Surrogate-model predictions

With surrogate r2SCAN+rVV10, we obtain for P-3m1 Ta2C(01-11) on P4/mmm MnPt(101) a work of separation of 3.69 J/m².

Calculations on NaCl-type InTe (111) grown on tetragonal Hf$_5$Te$_4$ (110) with surrogate r2SCAN+rVV10 yield a work of separation of 0.75 J/m².

Calculations on antifluorite K$_2$S (110) grown on cubic Cu$_3$NbS$_4$ (110) with surrogate r2SCAN+rVV10 yield a work of separation of 1.23 J/m².

With surrogate r2SCAN+rVV10, we obtain for hexagonal CdS (0001)A grown on rhombohedral Sb$_2$TeSe$_2$ (0001) a work of separation of 0.21 J/m².

Calculations on cubic PdCu$_3$ (100) grown on tetragonal LaOF (001) with surrogate r2SCAN+rVV10 (remark: this method failed a lab check: work of separation) yield a work of separation of 0.79 J/m².

Calculations on P63/mcm Sc5Ge3(0001) on Fm-3m Na2Se(111) with surrogate r2SCAN+rVV10 (remark: this method failed a lab check: work of separation) yield a work of separation of 1.12 J/m².

Calculations on Pnma Sr2Ge(100) on P63mc ZnO(10-10) with surrogate r2SCAN+rVV10 yield a work of separation of 1.62 J/m².

Calculations on orthorhombic PtO$_2$ (010) grown on cubic PbTe (110) with surrogate r2SCAN+rVV10 yield a work of separation of 1.77 J/m².

With surrogate r2SCAN+rVV10, we obtain for Fm-3m Co2MnGa(100) on Cmcm LaRh(001) a work of separation of 3.06 J/m².

Calculations on cubic Laves phase YRh$_2$ (110) grown on orthorhombic CdP$_2$ (100) with surrogate r2SCAN+rVV10 (remark: this method failed a lab check: work of separation) yield a work of separation of 2.53 J/m².

Calculations on orthorhombic La$_3$TaO$_7$ (100) grown on cubic LiCl (100) with surrogate r2SCAN+rVV10 yield a work of separation of 0.4 J/m².

With surrogate r2SCAN+rVV10, we obtain for cubic LuPd (111) grown on cubic NbO (100) a work of separation of 3 J/m².

Calculations on orthorhombic MoP$_2$ (010) grown on trigonal CaZn$_2$P$_2$ (10-11) with surrogate r2SCAN+rVV10 (remark: this method failed a lab check: work of separation) yield a work of separation of 0.72 J/m².

With surrogate r2SCAN+rVV10, we obtain for fluorite-type PtIn$_2$ (110) grown on hexagonal Ru$_2$B$_3$ (10-11) a work of separation of 2.82 J/m².

Calculations on tetragonal MoO$_2$ (001) grown on cubic SrO (100) with surrogate r2SCAN+rVV10 (remark: this method failed a lab check: work of separation) yield a work of separation of 1.67 J/m².

Calculations on t-HfO$_2$ (101) grown on cubic Li$_2$Se (111) with surrogate r2SCAN+rVV10 yield a work of separation of 0.73 J/m².

Calculations on orthorhombic IrGe (011) grown on orthorhombic ScGe$_2$ (001) with surrogate r2SCAN+rVV10 yield a work of separation of 2.34 J/m².

Calculations on Ca (001)/OsO$_2$ (110) (rutile type) with surrogate r2SCAN+rVV10 (remark: this method has passed no lab check, and failed one on pairs that react) yield a work of separation of 3.31 J/m².

With surrogate r2SCAN+rVV10, we obtain for P63/mmc Nb2AlC(0001) on Pn-3m Cu2O(111) (remark: this method failed a lab check: work of separation) a work of separation of 4.53 J/m².

Calculations on hexagonal MoN (10-10) grown on body-centered cubic Nb (110) with surrogate r2SCAN+rVV10 yield a work of separation of 4.99 J/m².

With surrogate r2SCAN+rVV10, we obtain for TiN (001)/Al$_2$O$_3$ (01−12) (corundum structure) (remark: this method failed a lab check: a work of adhesion's change between two substrates) a work of separation of 1.17 J/m².

Calculations on orthorhombic Ag$_3$AsS$_4$ (010) grown on rhombohedral TlSbTe$_2$ (0001) with surrogate r2SCAN+rVV10 yield a work of separation of 0.32 J/m².

With surrogate r2SCAN+rVV10, we obtain for P63/mmc V2AlC(10-10) on P63/mmc MoSe2(0001) (remark: this method failed a lab check: work of separation) a work of separation of 0.59 J/m².

Calculations on Pm-3m RuAl(111) on P63/mmc Ti3AlC2(0001) with surrogate r2SCAN+rVV10 yield a work of separation of 5.02 J/m².